These calculated values have been blurred a little, so none is exact

According to approximate HSE06, the (Cl(Se) + H(i)) complex in 2H-tungsten diselenide has a (+2/+1) charge transition level above the VBM of -0.07 eV.
According to approximate HSE06, the (Ge(Al) + Si(Al)) complex in α-alumina (R-3c) has an Eb (energy released on pairing) for Ge(Al)′ + Si(Al)^• → (Ge(Al)–Si(Al))^× of 0.74 eV.
According to approximate HSE06, the (Ge(Si) + Ti(Si)) complex in 4H-silicon carbide has a (0/-1) charge transition level above the VBM of 2.79 eV.
According to approximate HSE06, the (Va(Hf) + Va(O)) complex in baddeleyite-type hafnium oxide (remark: the host may rearrange around v_Hf–v_O(+1); the host may rearrange around v_Hf(-1)) has an Eb (energy released on pairing) for Va(Hf)′ + Va(O)^•• → (Va(Hf)–Va(O))^• of 1.75 eV.
At the approximate HSE06 level, the (In(Ga) + Li(i)) complex in zinc-blende gallium arsenide (F-43m) shows an Eb (energy released on pairing) for neutral pair from neutral constituents of -0.25 eV.
According to approximate r2SCAN, diffusion of interstitial Zn in tetragonal zirconia (q=+2) (remark: r2SCAN's barrier changed by +0.35 eV from the smaller supercell to the larger, so it may not be converged in the cell's size; With this defect the whole of the smaller supercell can distort from the tetragonal structure, and fall in r2SCAN by 0.3 eV; The lowest form's or the saddle's largest moves, in the smaller cell and then in HSE06, add up to over 0.8 Å, so HSE06's value is less sure) has a 3D migration barrier of 2.66 eV.
At the approximate HSE06 level, diffusion of interstitial Br in ordered ferroelectric HZO (q=-1) (remark: In r2SCAN a form with the displaced host atom further from the guest, or the host further rearranged, lies up to 0.6 eV below the lowest compact form) shows a migration barrier along [1 0 0] of 1.48 eV.
At the approximate HSE06 level, the (B(Ge) + B(Ge)) complex in diamond-cubic germanium (Fd-3m) shows an Eb (energy released on pairing) for B(Ge)′ + B(Ge)′ → (B(Ge)–B(Ge))′′ of -0.73 eV.
According to approximate HSE06, vacancy-mediated S diffusion on the O sublattice in anatase titanium dioxide (q=+2) has a 3D migration barrier of 2.04 eV.
According to approximate HSE06, Sn on In's site next to Zn on Ga's site in CuAu-I ordered InGaAs2 (P-4m2) (an ordered alloy) has an Eb (energy released on pairing) for Sn(In)^• + Zn(Ga)′ → (Sn(In)–Zn(Ga))^× of 0.19 eV.
According to approximate HSE06, the (As(C) + Mg(C)) complex in cubic diamond (carbon) has an Eb (energy released on pairing) for As(C)^• + Mg(C)′′ → (As(C)–Mg(C))′ of 2 eV.
At the approximate HSE06 level, diffusion of interstitial Ar in hexagonal boron nitride (q=0) shows a migration energy barrier Em parallel to the (0 0 1) plane of 0.01 eV.